Estimated by a model fitted to DFT

Si, Y substituting Si and migrating via a Si vacancy in the -2 charge state, diamond-cubic / ML-predicted HSE06 / hopping barrier for long-range diffusion 2.49 eV
4H-SiC, Cu-on-Si substitution next to the V_Si defect / surrogate HSE06 / association energy for Cu_Si(-1) + v_Si(-1) → Cu_Si–v_Si(-2) 0.28 eV
α-quartz SiO2 (P3221), complex of Ge replacing a Si atom and Sc replacing a Si atom / surrogate HSE06 / binding energy when E_F lies at mid-gap -0.02 eV
wurtzite GaN, V_N-Li_i pair / ML-predicted HSE06 / binding energy of the +1 complex 0.51 eV
monoclinic HfO2, Fe_Hf-V_O complex / ML-predicted HSE06 (remark: shallow levels aren't counted) / +2/+1 level, VBM-referenced 0.64 eV
alpha-Al2O3 (R-3c), Ca_Al-F_O complex / surrogate HSE06 / reaction energy gain for Ca_Al(0) + F_O(+1) → Ca_Al–F_O(+1) 0.63 eV
2H-MoS2 (P63/mmc), La substituting for Mo beside a B_Mo substitution / ML-estimated HSE06 (remark: shallow levels aren't counted) / (-1/-2) level measured from the valence band maximum 0.81 eV
Ga2O3 (C2/m), La migration by the vacancy mechanism, β-phase, on Ga's site, paired with a vacancy of Ga, charge -3 / ML-predicted HSE06 / migration barrier 2.32 eV
bixbyite In2O3, Hf on the In site beside As on the O site / ML-predicted HSE06 (remark: shallow levels aren't counted) / ε(+6/+4) measured down from the conduction band edge 1.64 eV
sinoite (Si2N2O), 1NN complex of S occupying one N site with interstitial Cl / ML-predicted HSE06 (remark: shallow levels aren't counted) / location of ε(+2/+1) above the valence band edge 1.23 eV
rutile SnO2 (P42/mnm), C_O-Be_i complex / estimated HSE06 / binding energy of the complex formed via C_O(+6) + Be_i(+2) → C_O–Be_i(+8) -3.01 eV
monoclinic ZrO2, Cl_O-Ni_Zr pair / ML-HSE06 / pair binding energy (Cl_O(0) + Ni_Zr(-3) → Cl_O–Ni_Zr(-3)) 1.59 eV
Hf0.5Zr0.5O2 in hafnia's polar orthorhombic form, with Hf and Zr in alternate (001) planes, complex of Sc on the Hf sublattice and the La-on-Hf substitution at nearest-neighbour separation / ML-estimated HSE06 / binding energy of the +1 complex 1.07 eV
cubic InP (F-43m), P_In substitutional defect in the first coordination shell of the Mn-on-In substitution / ML-HSE06 / binding energy (attraction positive) for Mn_In(-1) + P_In(+2) → Mn_In–P_In(+1) 0.71 eV
rutile TiO2 (P42/mnm), Ta occupying one Ti site with a single Ga atom replacing Ti as its nearest neighbour / estimated HSE06 (remark: shallow levels aren't counted) / +1/0 thermodynamic level (from VBM) 0.29 eV
cubic Y2O3 (Ia-3), La substituting for Y next to S replacing an O atom / estimated HSE06 / association energy for La_Y(0) + S_O(-1) → La_Y–S_O(-1) 0.27 eV
cubic BN, complex of the Cu interstitial and C occupying one B site at nearest-neighbour separation / surrogate HSE06 (remark: shallow levels aren't counted) / 0/-2 charge-state transition energy above the VBM 5.53 eV
wurtzite AlN, Ga substituting for Al next to interstitial Cr / estimated HSE06 / complex binding energy, Ga_Al(0) + Cr_i(+1) → Ga_Al–Cr_i(+1) 0.08 eV
GeO2, interstitially diffusing Mn with charge 0, rutile / ML-predicted HSE06 / diffusion barrier 0.33 eV